Properties predicted by machine learning for real and hypothetical materials (not calculations).

| Compound | Symmetry | System | Theory | Remark | Transition level ε(0/−1) measured from the VBM [eV] |
|---|---|---|---|---|---|
| triclinic Si24TeSe47 | P1 | V_{Si} defect | ML-r2SCAN with HSE06 band edges | further charges may be stable | 1.26 |
| AgCuZnSnTe4 | I-4 | Pd on Zn's site | ML-HSE | further charges may be stable | 0.24 |
| triclinic AgAlSSe | P-1 | V_{Se} defect | ML-DD-RSH-CAM | further charges may be stable | 2.63 |
| monoclinic As2Se3 (arsenic triselenide) | C2/m | O_{As} defect | ML-r2SCAN+rVV10 with HSE06 band edges | further charges may be stable | 0.32 |
| tetragonal LiCa2GaSe4 | I-42m | V_{Ca} defect | ML-r2SCAN with HSE06 band edges | further charges may be stable | 0.66 |
| triclinic AgP15 | P-1 | Si_{P} defect | ML-r2SCAN+rVV10 with HSE06 band edges | further charges may be stable | 0.66 |
| monoclinic InNbO4 (indium niobate) | P2/c | Nb_{In} defect | ML-HSE | further charges may be stable | 4.47 |
| tetragonal ZnGeP2 (zinc germanium phosphide) | I-42d | Ni_{Zn} defect | ML-HSE | further charges may be stable | 0.95 |
| monoclinic Ag2Ga2TeSe3 | C2 | Zn_{Ga} defect | ML-r2SCAN+rVV10 with HSE06 band edges | further charges may be stable | 0.02 |
| hexagonal GaSe (gallium selenide) | P6_3/mmc | N_{Se} defect | ML-HSE | further charges may be stable | 0.24 |
| monoclinic Cu2MgSiTeS3 | Cm | V_{Te} defect | ML-HSE | further charges may be stable | 1.67 |
| ZnO | P63mc | Co on Zn's site | ML-HSE | further charges may be stable | 3.23 |
| TiSi2N4 | I-42d | Si vacancy | ML-HSE | further charges may be stable | 2.04 |
| tetragonal BaCuMgInSe4 | I-4 | Co_{Mg} defect | ML-HSE | further charges may be stable | 1.68 |
| orthorhombic In4CO4 | Cmc2_1 | C_{In} defect | ML-r2SCAN with HSE06 band edges | further charges may be stable | 1.77 |
| monoclinic Mn4VZn3GeSe6 | Cc | Vac_{V} defect | ML-r2SCAN with HSE06 band edges | further charges may be stable | 0.97 |
| rhombohedral Mg2LaNbO6 | R3 | Mg_{La} defect | ML-r2SCAN with HSE06 band edges | further charges may be stable | 1.11 |
| monoclinic SrGeP2 | C2/c | C_{P} defect | ML-DD-RSH-CAM | further charges may be stable | 0.51 |
| orthorhombic InAgSe2 | P2_12_12_1 | V_{Ag} defect | ML-HSE | further charges may be stable | 0.05 |
| monoclinic Ti2RhIrAs2 | Pm | C_{As} defect | ML-HSE | further charges may be stable | 0.31 |
| HfO2 | P21/c | H on O's site | ML-HSE | further charges may be stable | 5.49 |
| monoclinic Sr2Ag3US6 | C2/m | Ni_{Sr} defect | ML-r2SCAN+rVV10 with HSE06 band edges | further charges may be stable | 1.07 |
| monoclinic Y2OS2 | P2_1/c | O_{i} defect | ML-HSE | further charges may be stable | 1.79 |
| trigonal BaSrZn2O2Se2 | P3m1 | Cr_{Zn} defect | ML-HSE | further charges may be stable | 2.97 |
| Ga5SbSe6 | C2/m | Sb on Se's site | ML-r2SCAN+rVV10 with HSE06 band edges | further charges may be stable | 0.39 |
| SrHfO3 | Pnma | Nb on Hf's site | ML-r2SCAN with HSE06 band edges | further charges may be stable | 4.74 |
| cubic GeC (germanium carbide) | Pa-3 | C_{i} defect | ML-HSE | further charges may be stable | 1.49 |
| monoclinic ScNbO4 (scandium niobate) | P2/c | Nb_{Sc} defect | ML-DD-RSH-CAM | further charges may be stable | 5.35 |
| cubic SrTe (strontium telluride) | Fm-3m | N_{Te} defect | ML-r2SCAN+rVV10 with HSE06 band edges | further charges may be stable | 0.93 |
| monoclinic In2Ge3SiS2 | Cm | P_{S} defect | ML-HSE | further charges may be stable | 0.05 |
| orthorhombic ordered Cd0.5Zn0.5Se | Pmn2_1 | O_{Se} defect | ML-HSE | further charges may be stable | 2.21 |
| orthorhombic BaZn2Si2O7 | Cmcm | C_{O} defect | ML-r2SCAN with HSE06 band edges | further charges may be stable | 3.18 |